According to ML-r2SCAN, Pt3Si on CdZnTe2(001) has an interfacial energy γ of 0.73 J m⁻². According to ML-r2SCAN+rVV10, R-3m PtCoO2(0001) on P63mc GaN(10-10) (remark: this method failed a lab check) has a work of separation (WoS) of 3.76 J m⁻². At the ML-r2SCAN level, pyrite-type SiN2 shows a formation energy per atom of -0.72 eV per atom. According to ML-r2SCAN, largely disordered Tc3Ta on amorphous ZrO2 with 4.5 O/nm² between them (remark: a learned potential made the glass; this method failed a lab check) has an effective work function of 4.29 eV. According to ML-r2SCAN, the (010) surface of TaNb2Mo (C2/m) has a surface energy of 2.53 J m⁻². At the ML-r2SCAN level, Mg as a dilute alloying solute in bcc Mo shows an enthalpy of dissolution of the solute from its elemental form of 0.80 eV. At the ML-HSE06 level, the (010) surface of Y6O7(SO4)2 (Ccc2) (from the bulk band edges) shows an ionization potential of 7.66 eV. According to ML-r2SCAN, Mg5Al6O14 (Pmmn) (at 300 kelvin) has an isotopically pure lattice thermal conductivity of 15.6 W/mK. At the ML-HSE06+SOC level, an AlP0.9375As0.0625/Ge heterostructure, pseudomorphic on GaAs(001) (remark: this method failed a lab check) shows a VBM of AlAs0.0625P0.9375 relative to Ge of -1.50 eV. According to ML-HSE06, a F-for-O substitution in Ca3Mg3Te2O12 (Ia-3d) (remark: further charges may be stable) has an ε(1+/0) − E_v of 3.87 eV. According to ML-r2SCAN, CsRb2OsO4 (I-4m2) (remark: without LO-TO splitting) has a highest-frequency Γ mode without LO–TO splitting of 836 1/cm. According to ML-r2SCAN, Li7Ho3TlBiO12 (P212121) has a CBM effective mass of 0.76 m0. At the ML-r2SCAN+rVV10 level, Sc2OsSn(001) surface (P21/m) shows a surface energy of 1.20 J m⁻². At the ML-r2SCAN+rVV10 level, Zn0.57In0.3Ga0.09Sn0.04O1.24 glass (remark: a learned potential made the glass) shows an elastic modulus (E) of 101 GPa. At the ML-r2SCAN level, LiCaTeO6 (C2/c) shows a hole effective mass of 8.1 m0. According to ML-HSE06+SOC, a Ga0.1875Al0.8125N/ZnO heterostructure, pseudomorphic on GaN(10−10) (remark: this method failed a lab check) has a CBM of ZnO relative to Al0.8125Ga0.1875N of -1.21 eV.